Formula; Symmetry; Theory; Result
PdKFrCl4; Pmmm; ML-r²SCAN+rVV10 shifted to the HSE06 gap; direct absorption at 589 nm 0.0 per μm
Ti3GeC; C2; ML-r2SCAN; states at Fermi level 0.553 per eV per atom